Surrogate-model predictions

According to ML-predicted HSE06 hybrid DFT, Sn on Hf's site next to interstitial Ni in HfO2 in Pca21 has an E_bind for neutral defects (energy cost of separating the pair) of 0.42 eV. At the surrogate HSE06 hybrid DFT level, Mo on Si's site next to interstitial O in HfSiO4 in I41/amd (remark: shallow levels aren't counted) shows a (3-/2-) level relative to the valence band maximum of 6.58 eV. According to surrogate HSE06 hybrid DFT, substitutional Y on the In site complexed with substitutional Ge on the Zn site in monoclinic InGaZnO₄ in P2/m (atomically ordered alloy) has an E_bind for Fermi level in the middle of the gap (energy cost of separating the pair) of 0.05 eV. At the ML-r2SCAN meta-GGA level, Ta migration by the interstitial mechanism in Si3N4 in P63/m (β-phase, charge 0) shows a migration barrier of 1.12 eV. According to estimated HSE06 hybrid DFT, substitutional Li on the Zn site complexed with substitutional As on the O site in ZnO has an E_bind for Fermi level in the middle of the gap (energy cost of separating the pair) of 0.83 eV. According to ML-predicted HSE06 hybrid DFT, Sn on Al's site next to interstitial Li in wurtzite AlN in P63mc has an E_bind for (Sn_Al-Liᵢ)[2+] from Sn_Al[+] + Liᵢ[+] (energy cost of separating the pair) of -0.5 eV. At the ML-HSE06 hybrid DFT level, Sr on Zr's site next to interstitial Li in monoclinic ZrO2 in P21/c (remark: shallow levels aren't counted) shows a (-/+) level relative to the valence band maximum of 1.16 eV. At the surrogate HSE06 hybrid DFT level, the O interstitial complexed with substitutional Ga on the P site in InP shows an E_bind for (Ga_P-Oᵢ)[0] from Ga_P[0] + Oᵢ[0] (energy cost of separating the pair) of 0.44 eV. According to ML-predicted r2SCAN meta-GGA, vanadium migration by the interstitial mechanism in LiTaO3 in R3c (rhombohedral, charge +2) has a migration barrier of 2.2 eV. According to ML-predicted HSE06 hybrid DFT, the Cu interstitial complexed with substitutional F on the O site in quartz (SiO₂) in P3₂21 has an E_bind for (F_O-Cuᵢ)[3+] from F_O[+] + Cuᵢ[2+] (energy cost of separating the pair) of -1.83 eV. According to ML-predicted HSE06 hybrid DFT, substitutional Hf on the Mg site complexed with substitutional C on the O site in MgO (remark: shallow levels aren't counted) has a (4+/5+) level relative to the valence band maximum of 0.93 eV. According to surrogate r2SCAN meta-GGA, Siᵢ migration in trigonal La₂O₃ in P3̄m1 (hexagonal, q = +2) has a migration barrier of 1.7 eV.